Task: estimate the ML-r2SCAN result for (La,Sc)Ox-inserted amorphous SiO2/HfO2 at a cation dose of 3.6×10¹⁴ cm⁻² (50% La, 50% Sc) (remark: a learned potential made the glass; this method failed a lab check; the HfO2 is largely crystalline).
Answer: gate threshold voltage shift -0.418 V

Q: What does ML-r2SCAN give for an amorphous SiO2/HfO2 gate stack with 50% Ba–50% In oxide dipole layer (remark: a learned potential made the glass; this method failed a lab check; the HfO2 is largely crystalline)?
A: The gate threshold voltage shift is -0.909 V.